formula	space group	theory	result
Cs2MgBr4	I4/mmm	ML-r2SCAN	hole polaron binding energy 151 meV
RuPd₇	Fm3̄m, No. 225	ML-r2SCAN	transport spin polarization 1 %
CrBeK₂S₄	Fddd, No. 70	ML-r2SCAN+rVV10	c_V(298 K) 0.649 J/(g K)
PbSbF₅	R3̄m, No. 166	ML-r2SCAN	zero-point energy 36.9 meV per atom